Surrogate-model predictions

alpha-Al2O3 in R-3c, Ca on Al's site next to Te on O's site by ML-predicted HSE06 → binding energy (attraction positive) for Ca_Al(-1) + Te_O(+1) → Ca_Al–Te_O(0) 1.23 eV
SiC in P63mc, migration of interstitial calcium, 4H, charge +2 by estimated r2SCAN → diffusion barrier 2.41 eV
monoclinic HfO2, one F atom in place of a host O atom in the first coordination shell of P occupying one O site by ML-estimated HSE06 → binding energy for all-neutral constituents 3.73 eV